Machine-learning estimates

- Ti3W3B4 [Amm2]: ML-r²SCAN interband contribution to ε_2 at 2 eV 25.0